For Tb<sub>3</sub>Mg<sub>0.4</sub>Fe<sub>0.1</sub>S<sub>7</sub>Si: ML-estimated energy gap ≈ 2.98 electron-volts

For CdCs<sub>2</sub>H<sub>4</sub>: ML-estimated energy gap ≈ 4.34 electron-volts

For KMgI3: ML-estimated energy gap ≈ 5.17 electron-volts

For FeH<sub>6</sub>O<sub>6</sub>Si: ML-estimated energy gap ≈ 3.66 electron-volts